Estimates for ideal, clean interfaces

At the ML-r2SCAN+rVV10 level, Be(0001) on top of WB(112) (α-MoB structure) (remark: this method has passed no lab check, and failed one on pairs that react) shows an ideal work of separation (W_sep) of 3.5 J/m2.

According to ML-r2SCAN+rVV10, Ca3SiO(100) covered by TmIn3(110) (remark: this method failed a lab check: work of separation) has a separation work of 1.6 J/m2.

At the ML-r2SCAN+rVV10 level, BaS3(100) covered by TaTe4(100) (remark: this method failed a lab check: work of separation) shows a separation work of 0.3 J/m2.

At the ML-r2SCAN+rVV10 level, Au(111) on top of LaOBr(001) (matlockite structure) (remark: this method failed a lab check: a work of adhesion's change between two substrates) shows an ideal work of separation (W_sep) of 0.4 J/m2.

According to ML-r2SCAN+rVV10, Ag4SiO4(110) covered by K2Se(111) has a separation work of 1 J/m2.

At the ML-r2SCAN+rVV10 level, TaNi2(110) covered by Rh2P(111) shows a separation work of 3.5 J/m2.

At the ML-r2SCAN+rVV10 level, Cmcm Pd3S(111) on I4/mmm Ba3In2O6(001) (remark: this method failed a lab check: work of separation) shows a separation work of 1.2 J/m2.

According to ML-r2SCAN+rVV10, GdAlO3(001) covered by RbLuSe2(10-14) has a separation work of 1 J/m2.

According to ML-r2SCAN+rVV10, Mg2SiO4(100) covered by CaPdF6(11-20) has a separation work of 0.9 J/m2.

According to ML-r2SCAN+rVV10, NdTe(100) covered by YB4(001) has a separation work of 2.1 J/m2.

According to ML-r2SCAN+rVV10, Al5C3N(0001) covered by Ti(10-10) (remark: this method failed a lab check: work of separation) has a separation work of 2.7 J/m2.

According to ML-r2SCAN+rVV10, CoAl(110) on top of TiC(110) (rock salt structure) (remark: this method has passed no lab check, and failed one on pairs that react) has an ideal work of separation (W_sep) of 4.1 J/m2.